Properties predicted by machine learning for known or invented materials (not calculations)

SrCuO in P4/nmm, No. 129 by ML-DFT (PBEsol) -> ΔH_f -1.51 eV/atom
Sr3Ca–HfO2 interface by ML-DFT (r2SCAN) (remark: a learned potential made the glass) -> W_sep (unrelaxed) 2.54 J m⁻²
AuMo–HfO2 interface, with 2 interfacial O atoms per nm² by ML-DFT (r2SCAN) (remark: a learned potential made the glass) -> W_sep (unrelaxed) 2.12 J m⁻²
Hf8BiP2Se11 (211) in I4/mmm, No. 139 by ML-DFT (r2SCAN) -> surface formation energy 0.54 J m⁻²
HgZr2O5 in P-1, No. 2 by ML-r²SCANh -> high-frequency dielectric constant 4.36
cubic CaS(100) with a cubic ZrRh3(110) overlayer by ML-r²SCAN+rVV10 (remark: this method failed a lab check) -> work of separation 1.79 J m⁻²
interface of CdS0.6875Te0.3125 with In0.1875Ga0.8125Sb, (001) orientation, at the in-plane lattice constant of Al0.875Ga0.125Sb by ML-HSE06 with spin–orbit coupling (remark: this method failed a lab check) -> electron barrier from CdS0.6875Te0.3125 into In0.1875Ga0.8125Sb 0.33 eV
Ti(0001) on Y2O3(110) (bixbyite structure) by ML-r²SCAN+rVV10 with HSE06 band edges -> barrier height Φ_Bn 1.18 eV